Properties predicted by machine learning for materials that may not exist (not simulated directly).

We ran ML-HSE06 on a learned potential's paths on N vacancy hopping in CaAl2N8H16 (Pc, #7) (ion charge: -3, path: the easiest) and found that its E_m is 1.09 eV.

We ran ML-r2SCAN on a learned potential's paths on migration of the O interstitial in GaSr3O2 (P2_1/m, #11) (path: the easiest) and found that its E_m is 0.73 eV.

We ran ML-r2SCAN on a learned potential's paths on K migration by the vacancy mechanism in K2Cr2O7 (P-1) (charge: 1, path: the easiest) and found that its E_m is 0.75 eV.

When O vacancy hopping in bismuth oxysulfide (Pnnm, #58) (ion charge: -2, path: the easiest) is calculated with ML-r2SCAN on a learned potential's paths, the E_m is 0.37 eV.

We ran ML-r2SCAN on a learned potential's paths on migration of the Mg interstitial in CuMg2FrSe3 (P3, #143) (ion charge: 2, path: the easiest) and found that its E_m is 0.62 eV.

We ran ML-HSE06 on a learned potential's paths on Ba vacancy hopping in BaC4O9 (Pmmn, #59) (ion charge: 2, path: the easiest) and found that its E_m is 1.56 eV.

We ran ML-r2SCAN on a learned potential's paths on O migration by the vacancy mechanism in MnZr(BO3)2 (R-3) (charge: -2, path: the easiest) and found that its E_m is 0.98 eV.

When Bi vacancy hopping in bismuth selenide (R-3m, #166) (ion charge: 3, path: the easiest) is calculated with ML-HSE06 on a learned potential's paths, the E_m is 1.25 eV.

When N vacancy hopping in iron mononitride (F-43m, #216) (ion charge: -3, path: the easiest) is calculated with ML-r2SCAN on a learned potential's paths, the E_m is 1.92 eV.

We ran ML-r2SCAN+U on a learned potential's paths on Ta vacancy hopping in TaCrMg2O6 (P2_1/m, #11) (ion charge: 2, path: the easiest) and found that its E_m is 3.44 eV.

When C vacancy hopping in La3HfC4 (Pm-3m, #221) (path: the easiest) is calculated with ML-r2SCAN on a learned potential's paths, the E_m is 1.58 eV.

We ran ML-HSE06 on a learned potential's paths on Ba vacancy hopping in Ti3Ba4O10 (Cmce, #64) (ion charge: 2, path: the easiest) and found that its E_m is 1.68 eV.